Estimated by a model fitted to DFT

BAsO4(100)/SiC2N4(100); ML-estimated r2SCAN+rVV10; work of separation 1.3 J/m²
RhSi(001)/V(110) interface; ML-estimated r2SCAN+rVV10 (remark: this method has passed no lab check, and failed one on pairs that react); work of separation 4.4 J/m²
YCu5(10-10)/BeO(10-10); ML-estimated r2SCAN+rVV10 (remark: this method failed a lab check: work of separation); work of separation 1.2 J/m²
tetragonal MoO2(100)/La4Ti3O12(01-12); ML-estimated r2SCAN+rVV10 (remark: this method failed a lab check: work of separation); work of separation 1 J/m²
LaNi2(110)/Ti2O(0001); ML-estimated r2SCAN+rVV10; work of separation 3.9 J/m²
ZrTe2(0001)/ZrGeO4(001); ML-estimated r2SCAN+rVV10 (remark: this method failed a lab check: work of separation); work of separation 0.3 J/m²
Fe(110)/NbRu(110); ML-estimated r2SCAN+rVV10; work of separation 4.9 J/m²
NaBiO3(0001)/SrMg2Sb2(0001); ML-estimated r2SCAN+rVV10; work of separation 1.4 J/m²